Al$_7$CuSr$_3$ [R$\bar{3}$c] / ML-r2SCAN / ρ(300 K) 33.4 μΩ·cm
Mg4CoCu [I422] / ML-PBEsol / ρ(300 K) 22.8 μΩ·cm
CaCd$_3$ [Cmcm] / ML-r2SCAN / ρ(300 K) 15.5 μΩ·cm
Bi$_2$SiZr [Amm2] / ML-r2SCAN / ρ(300 K) 38.9 μΩ·cm
TaMo [Fd-3m] / ML-PBEsol with spin–orbit coupling / ρ(300 K) 6.7 μΩ·cm
AcAlGaLaSi$_2$ [Cmmm] / ML-r2SCAN / ρ(300 K) 41.1 μΩ·cm
Bi$_6$Hg$_2$Se [R3] / ML-r2SCAN / ρ(300 K) 110 μΩ·cm
Cr$_3$Pt$_4$W [P4/mbm] / ML-PBEsol / ρ(300 K) 36.2 μΩ·cm
Ac$_6$N$_4$Rh [I4/mmm] / ML-PBEsol / ρ(300 K) 58 μΩ·cm
CrGeSc [P$\bar{6}$2m] / ML-r2SCAN / ρ(300 K) 95 μΩ·cm
MgS$_8$Ti$_4$ [C2/m] / ML-r2SCAN / ρ(300 K) 93 μΩ·cm
AgGa$_9$Mg$_2$ [P4/mmm] / ML-PBEsol with spin–orbit coupling / ρ(300 K) 12.7 μΩ·cm